MgPt9Al2 in P4/mmm
functional: ML-r2SCAN
elastic constant (C33): 322 GPa

orthorhombic TlIn3F10 in Pmma
functional: ML-r2SCAN
volume: 15.2 Å³ per atom

monoclinic Ca8Sc8Pd7PtAu8 in Pm
functional: ML-r2SCAN
interband ε2 (3 eV): 8.0

Sr(VTe)2(AsTe4)2 in R-3c
functional: ML-r²SCAN+U
estimated gap slope with log volume: 1.41 eV

tetragonal RbCr2AmO8 in I-4m2
functional: ML-r2SCAN
electron mass (along c): 13.5 m_e

Mg2HgTe3 in Cc, Mn on Mg's site, in the growth that favours it most
functional: ML-r²SCAN+rVV10 with HSE06 band edges
remark: further charges may be stable
formation energy with Fermi level at valence band top (charge -1): 2.58 eV

tetragonal Ba3Cu6AgPd5Au6 in P4/mmm
functional: ML-r2SCAN
plasmonic quality −ε1/ε2 at 633 nm: 0.22

SrOsO3 in Pm-3m
functional: ML-r2SCAN
interband ε2 (0.5 eV): 3.97

monoclinic Sr3Ga3Cu4Au2 in Pm
functional: ML-r2SCAN
reflectance (633 nm): 62.7 %

rhombohedral InPbBr3 in R-3
functional: ML-r²SCAN+rVV10
distance to the next valence band: 0.574 eV

amorphous Fe64Ta18B13Zr5
functional: ML-r2SCAN
remark: a learned potential made the glass
mean coordination: 12.2

trigonal HgBi2O4 in P3m1
functional: ML-r²SCAN+rVV10
formation energy with spin-orbit coupling: -0.88 eV/atom

orthorhombic Zr2O(AsO4)2 in Cmce
functional: ML-r2SCAN
estimated gap slope with log volume: -4.45 eV

Ca3YRh8 in R3m
functional: ML-r2SCAN
net moment: 0.001 μB per atom

rhombohedral SrPt2RuGa4 in R-3m
functional: ML-r2SCAN
Poisson ratio: 0.282

SbSe in P-1
functional: ML-r²SCAN+rVV10
vibrational free energy (1000 K): -519 meV/atom

orthorhombic BaLaRh2Zn in Imm2
functional: ML-r2SCAN
elastic constant (C66): 22.5 GPa

He3BaAl4Si3O13 in P-42m
functional: ML-r2SCAN
largest harvesting figure: 0.72 GPa

tetragonal Zr3Mn2In in P4/mmm
functional: ML-r2SCAN
largest spin moment within a sphere: 3.67 μB

Pb2(Se2O5)(SeO3) in P-1
functional: ML-r2SCAN
elastic constant (C12): 19 GPa

monoclinic PdPtAs4 in P21/c
functional: ML-PBEsol
Young's modulus: 209 GPa

rhombohedral GeTa(PO4)3 in R3c
functional: ML-r2SCAN
density: 3.94 g/cm³

rhombohedral Rh2PbAl in R3m
functional: ML-r2SCAN
longitudinal sound speed: 4.22 km/s

monoclinic Y12Ni5In in C2/m
functional: ML-r2SCAN
interband ε2 (0.75 eV): 45.2